Estimates, from a fitted model

The room-temperature ML-estimated rigidity modulus for Gd2Hf2S7 is approximately 43.4 gigapascals.
The room-temperature ML-estimated rigidity modulus for NaMo2PO9 is approximately 28.7 gigapascals.
The room-temperature ML-estimated rigidity modulus for RbLaTa2S7 is approximately 18.7 gigapascals.
The room-temperature ML-estimated rigidity modulus for Al0.8Co6.32W0.792Mo0.088 is approximately 98 gigapascals.
The room-temperature ML-estimated rigidity modulus for Mn0.882Co0.098Mg0.01Ca0.01CO3 is approximately 48.7 gigapascals.